Rough figures, taken from calculations and perturbed at random

With approximate r2SCAN meta-GGA, we obtain for molybdenum diffusing interstitially in SiC [F4̄3m] (3C, 1+ charge state, unpaired electrons: 1) a migration barrier (in all three dimensions) of 1.8 eV.
Calculations on Sb migration by the interstitial mechanism in GaP [F-43m] (zinc-blende, charge +1) with approximate r2SCAN meta-GGA yield a migration barrier (in all three dimensions) of 1.2 eV.
Calculations on a complex of a zirconium atom occupying an aluminum lattice site and a germanium atom occupying an aluminum lattice site (ZrAl–GeAl) in corundum (Al₂O₃) with approximate HSE06 hybrid DFT (remark: some electrons of Ge_Al–Zr_Al(-3) may be the host's own) yield a transition level above valence band (-2/-3) of 7.79 eV.
With approximate r2SCAN meta-GGA, we obtain for nickel diffusing interstitially in YOF [R3̄m] (rhombohedral, 2+ charge state, unpaired electrons: 2) (remark: In r2SCAN the search met a form with two or more host atoms on other elements' sites, 2.5 eV under the path's top) a migration barrier (within the (0 0 1) plane) of 2.56 eV.
Calculations on a complex of interstitial oxygen and a substitutional selenium atom (Oᵢ–Se_Si) in c-Si with approximate HSE06 hybrid DFT yield a binding energy (positive if they attract) (Fermi level at the valence band's top) of 0.09 eV.
Calculations on a complex of a nitrogen vacancy and a gallium atom occupying an aluminum lattice site (VN–GaAl) in w-AlN with approximate HSE06 hybrid DFT yield a transition level above valence band (-1/-2) of 4.96 eV.
With approximate HSE06 hybrid DFT, we obtain for a complex of a molybdenum atom occupying an indium lattice site and a magnesium atom occupying an indium lattice site (MoIn–MgIn) in bixbyite In₂O₃ (remark: at or just beyond a band edge in HSE06) a transition level below conduction band (+1/0) of -0.36 eV.
Calculations on vacancy-mediated copper diffusion on the zinc sublattice in zinc sulfide ZnS [F4̄3m] (zinc-blende, 3- charge state) with approximate r2SCAN meta-GGA (remark: The guest and the vacancy have formal charges of one sign, so they may repel, and be kept together only by the definition) yield a migration barrier (in all three dimensions) of 1.19 eV.
With approximate HSE06 hybrid DFT, we obtain for a complex of a nitrogen atom occupying an oxygen lattice site and an aluminum atom occupying a silicon lattice site (NO–AlSi) in zircon (ZrSiO₄) (remark: Al_Si–N_O(+6) has rearranged away from the named sites; Al_Si–N_O(+6) may not be converged; Al_Si–N_O(+4) has rearranged away from the named sites) a transition level above valence band (+6/+4) of 0.58 eV.
Calculations on nitrogen diffusing interstitially in nickel silicide NiSi [Pnma] (orthorhombic) with approximate r2SCAN meta-GGA yield a migration barrier (along [1 0 0]) of 0.82 eV.
Calculations on a complex of a magnesium atom occupying a silicon lattice site and a boron atom occupying a silicon lattice site (MgSi–BSi) in alpha-quartz SiO₂ with approximate HSE06 hybrid DFT (remark: the host may rearrange around Mg_Si(0)) yield a binding energy (positive if they attract) (B_Si(0) + Mg_Si(0) → B_Si–Mg_Si(0)) of 2.96 eV.
With approximate HSE06 hybrid DFT, we obtain for a complex of a native fluorine interstitial and a sodium atom occupying a calcium lattice site (Fᵢ–Na_Ca) in fluorite CaF₂ a binding energy (positive if they attract) (Na_Ca(-1) + F_i(-1) → Na_Ca–F_i(-2)) of -0.51 eV.
Calculations on a complex of a tantalum atom occupying a hafnium lattice site and an aluminum atom occupying a hafnium lattice site (TaHf–AlHf) in ferroelectric orthorhombic HfO₂ with approximate HSE06 hybrid DFT yield a transition level below conduction band (+1/0) of 5.15 eV.
Calculations on a complex of an oxygen vacancy and a calcium atom occupying a zirconium lattice site (VO–CaZr) in monoclinic ZrO₂ [P2₁/c] with approximate HSE06 hybrid DFT yield a binding energy (positive if they attract) (Ca_Zr(-2) + v_O(+2) → Ca_Zr–v_O(0)) of 1.09 eV.
Calculations on Zn on Ga's site next to a vacancy of Ga in β-Ga2O3 [C2/m] with approximate HSE06 hybrid DFT (remark: Zn_Ga–v_Ga(-3) may not be converged; Zn_Ga–v_Ga can rearrange into a lower defect) yield a transition level below conduction band (0/-3) of 2.56 eV.
With approximate HSE06 hybrid DFT, we obtain for a complex of interstitial hydrogen and a nitrogen vacancy (Hᵢ–V_N) in h-BN [P6₃/mmc] a binding energy (positive if they attract) (v_N(+1) + H_i(-1) → v_N–H_i(0)) of 3.24 eV.
With approximate r2SCAN meta-GGA, we obtain for tantalum diffusing interstitially in lanthanum aluminum oxide LaAlO₃ [R3̄c] (rhombohedral, 2+ charge state, unpaired electrons: 1) a migration barrier (in all three dimensions) of 1.18 eV.
Calculations on La on Hf's site next to Y on Hf's site in HfZrO4 [Pc] (an ordered alloy) with approximate HSE06 hybrid DFT (remark: the host may rearrange around La_Hf–Y_Hf(+2); the host may rearrange around La_Hf(+1); the host may rearrange around Y_Hf(+1)) yield a binding energy (positive if they attract) (La_Hf(+1) + Y_Hf(+1) → La_Hf–Y_Hf(+2)) of 1.06 eV.
With approximate HSE06 hybrid DFT, we obtain for C on N's site next to P on N's site in wurtzite GaN [P63mc] a binding energy (positive if they attract) (C_N(-1) + P_N(0) → C_N–P_N(-1)) of -0.24 eV.
Calculations on a complex of a substitutional germanium atom and a substitutional aluminum atom (GeC–AlC) in cubic diamond (C) with approximate HSE06 hybrid DFT yield a transition level above valence band (+1/0) of 1.97 eV.
Calculations on a complex of a silicon atom occupying a gallium lattice site and a lithium atom occupying a zinc lattice site (SiGa–LiZn) in indium gallium zinc oxide InGaZnO₄ [P2/m] (chemically ordered alloy) with approximate HSE06 hybrid DFT yield a binding energy (positive if they attract) (Li_Zn(-1) + Si_Ga(+1) → Li_Zn–Si_Ga(0)) of 0.12 eV.
With approximate HSE06 hybrid DFT, we obtain for a complex of a fluorine atom occupying an oxygen lattice site and an arsenic atom occupying a germanium lattice site (FO–AsGe) in rutile GeO₂ [P4₂/mnm] a binding energy (positive if they attract) (As_Ge(-1) + F_O(+1) → As_Ge–F_O(0)) of 1.27 eV.
With approximate HSE06 hybrid DFT, we obtain for Ge on Si's site next to Ti on Si's site in β-Si3N4 [P63/m] a transition level below conduction band (0/-1) of 2.06 eV.
With approximate HSE06 hybrid DFT, we obtain for a complex of a silicon vacancy and a phosphorus atom occupying a germanium lattice site (VSi–PGe) in zinc-blende SiGe (chemically ordered alloy) (remark: at or just beyond a band edge in HSE06) a transition level above valence band (-2/-3) of 0.32 eV.